These calculated values have been blurred a little, so none is exact.

The approximate HSE06 + spin-orbit coupling dopant segregation energy referenced to the bulk for the Se-for-Ge substitution at plane 5, site 8 (1 Ge + 3 Si coordination) in wide sample 3 of the a-Ti0.50(Si,Ge)0.50-on-Si0.5Ge0.5 contact is -0.5 eV.
Approximate HSE06 + spin-orbit coupling puts the electron Schottky barrier shift ΔφBn for the In-on-Si defect in atomic layer 2 (site 1, next to 4 Si atoms) of the Si/amorphous Mo0.33Si0.67 junction, sample 1 at 0.28 eV.
The approximate r2SCAN+rVV10 unrelaxed interfacial cleavage energy for monolayer GeS on TiC(100) (remark: the sheet didn't stay whole) is 0.9 J/m².
Property: E_CBM - E(+1/-1); system: the H_i defect in cubic Y2O3 (Ia-3); approximate DFT-HSE06 value: 2.54 eV.
